Estimates, from a fitted model

# ML-estimated band gap [eV]; ML-estimated polycrystalline bulk modulus [GPa]
LaBi2S4Br (P4/mmm): 1.4 43.2
GePdSe4: 1.2 26.8
K2LiNbS4: 3.0 18.8
P0.06C0.94H4N2S: 4.6 7.5
FeIn1.95Se4Sn0.05: 1.2 36.5
Co2.9In0.1O4 (Fd-3m): 1.5 217
Mg3Hg0.1Be0.9Te4: 2.9 43.4
Cu0.95Cd0.05Br: 2.9 36.7
La3OsCl7: 1.6 37.3
CsInBr3: 2.3 16.6
CuRhSn0.4Si0.6S4 (Imma): 1.0 99
Al1.6In0.4O3: 5.7 183
Pb0.95Ba0.05S: 0.59 52
K3La3Mn2Ge3O16: 2.2 101
Na2TePtO6 (Pnn2): 2.2 94
Eu0.94Gd0.06O: 1.0 109
K0.97Cu0.03LaS2: 3.4 40.5
AgNb3(BiO3)4: 2.7 98
B0.92Ga0.08N (P6_3mc): 5.8 238
Eu3Si6N11: 2.5 168
Ge5Si(EuS3)4: 1.8 40.5
LiGdTe2: 1.7 33.4
Cd0.01Mg0.99Te: 3.5 39.8
Sr6TeSe3.5S1.5: 3.5 46.3
CaHgGeSe4: 2.2 37.5
Mn0.03Zn0.97Se: 2.7 64
W0.95Ta0.05O0.89N: 1.1 230
ZrFe2SiTe4S2: 0.72 33.2
Li4.26Cr0.74TeO6: 2.7 95
Ca2NdMg2AgSb4: 0.67 46.7
RbY0.6Er0.4S2: 3.9 46.8
Bi0.1Sb1.9Te3: 0.23 36.7